| Compound | Functional | Remark | Threshold shift [V] |
|---|---|---|---|
| stack with a mixed oxide of barium (75%) and aluminum (25%) between amorphous SiO2 and amorphous HfO2 | ML-r2SCAN | a learned potential made the glass; this method failed a lab check; the HfO2 is largely crystalline | -1.076 |
| stack with a mixed oxide of yttrium (75%) and aluminum (25%) between amorphous SiO2 and amorphous HfO2 | ML-r2SCAN | a learned potential made the glass; this method failed a lab check; the HfO2 is largely crystalline | -0.288 |
| amorphous SiO2/HfO2 stack with a layer of lead oxide | ML-r2SCAN | a learned potential made the glass; this method failed a lab check; the HfO2 is largely crystalline | -0.914 |
| amorphous SiO2/HfO2 with an oxide layer of 50% In and 50% Lu | ML-r2SCAN | a learned potential made the glass; this method failed a lab check; the HfO2 is largely crystalline | -0.171 |
| stack with a mixed oxide of terbium (75%) and polonium (25%) between amorphous SiO2 and amorphous HfO2 | ML-r2SCAN | a learned potential made the glass; this method failed a lab check; the HfO2 is largely crystalline | -0.698 |
| stack with a mixed oxide of holmium (75%) and niobium (25%) between amorphous SiO2 and amorphous HfO2 | ML-r2SCAN | a learned potential made the glass; this method failed a lab check; the HfO2 is largely crystalline | -0.228 |
| stack with a mixed oxide of sodium (75%) and lutetium (25%) between amorphous SiO2 and amorphous HfO2 | ML-r2SCAN | a learned potential made the glass; this method failed a lab check; the HfO2 is largely crystalline | -1.337 |
| amorphous SiO2/HfO2 stack with a layer of ytterbium oxide | ML-r2SCAN | a learned potential made the glass; this method failed a lab check; the HfO2 is largely crystalline | -0.253 |
| stack with a mixed oxide of gallium (50%) and bismuth (50%) between amorphous SiO2 and amorphous HfO2 | ML-r2SCAN | a learned potential made the glass; this method failed a lab check; the HfO2 is largely crystalline | -0.378 |
| stack with a mixed oxide of beryllium (75%) and sodium (25%) between amorphous SiO2 and amorphous HfO2 | ML-r2SCAN | a learned potential made the glass; this method failed a lab check; the HfO2 is largely crystalline | -0.413 |
| stack with a mixed oxide of actinium (50%) and zirconium (50%) between amorphous SiO2 and amorphous HfO2 | ML-r2SCAN | a learned potential made the glass; this method failed a lab check; the HfO2 is largely crystalline | -0.408 |
| amorphous SiO2/HfO2 stack with a layer of beryllium oxide | ML-r2SCAN | a learned potential made the glass; this method failed a lab check; the HfO2 is largely crystalline | 0.054 |
| amorphous SiO2/HfO2 with an oxide layer of 75% Sn and 25% U | ML-r2SCAN | a learned potential made the glass; this method failed a lab check; the HfO2 is largely crystalline | -0.071 |
| stack with a mixed oxide of calcium (75%) and lithium (25%) between amorphous SiO2 and amorphous HfO2 | ML-r2SCAN | a learned potential made the glass; this method failed a lab check; the HfO2 is largely crystalline | -0.874 |
| stack with a mixed oxide of bismuth (75%) and indium (25%) between amorphous SiO2 and amorphous HfO2 | ML-r2SCAN | a learned potential made the glass; this method failed a lab check; the HfO2 is largely crystalline | -0.586 |
| stack with a mixed oxide of tellurium (50%) and yttrium (50%) between amorphous SiO2 and amorphous HfO2 | ML-r2SCAN | a learned potential made the glass; this method failed a lab check; the HfO2 is largely crystalline | -0.514 |
| stack with a mixed oxide of europium (75%) and carbon (25%) between amorphous SiO2 and amorphous HfO2 | ML-r2SCAN | a learned potential made the glass; this method failed a lab check; the HfO2 is largely crystalline | -0.430 |
| stack with a mixed oxide of lutetium (50%) and niobium (50%) between amorphous SiO2 and amorphous HfO2 | ML-r2SCAN | a learned potential made the glass; this method failed a lab check; the HfO2 is largely crystalline | -0.066 |
| stack with a mixed oxide of lithium (75%) and cerium (25%) between amorphous SiO2 and amorphous HfO2 | ML-r2SCAN | a learned potential made the glass; this method failed a lab check; the HfO2 is largely crystalline | -0.840 |
| stack with a mixed oxide of terbium (75%) and tantalum (25%) between amorphous SiO2 and amorphous HfO2 | ML-r2SCAN | a learned potential made the glass; this method failed a lab check; the HfO2 is largely crystalline | -0.288 |
| stack with a mixed oxide of gallium (75%) and lithium (25%) between amorphous SiO2 and amorphous HfO2 | ML-r2SCAN | a learned potential made the glass; this method failed a lab check; the HfO2 is largely crystalline | -0.296 |
| stack with a mixed oxide of carbon (50%) and tantalum (50%) between amorphous SiO2 and amorphous HfO2 | ML-r2SCAN | a learned potential made the glass; this method failed a lab check; the HfO2 is largely crystalline | -0.405 |
| stack with a mixed oxide of praseodymium (75%) and calcium (25%) between amorphous SiO2 and amorphous HfO2 | ML-r2SCAN | a learned potential made the glass; this method failed a lab check; the HfO2 is largely crystalline | -0.716 |
| amorphous SiO2/HfO2 with an oxide layer of 50% Mg and 50% P | ML-r2SCAN | a learned potential made the glass; this method failed a lab check; the HfO2 is largely crystalline | -0.319 |